(111)-oriented ZrO$_{2}$ surface [Pa$\bar{3}$, No. 205]
functional: ML-DFT-r2SCAN
ionization potential: 7.20 eV

(112)-oriented K(NH$_{3}$)$_{2}$Br surface [C2/c, No. 15]
functional: ML-DFT-r2SCAN
ionization potential: 5.72 eV